crystal  space group  system  theory  remark  result
Sb  R-3m  single yttrium impurity atom  ML-r2SCAN+rVV10  -  ΔH_sol (elemental solute reference) -1.10 eV
P-4m2 InGaSb2(100) [zincblende (110)] contacted by P63/mmc Co(0001)  -  -  ML-r2SCAN+rVV10 with HSE06 band edges  this method failed a lab check  Ec − EF at the interface -0.18 eV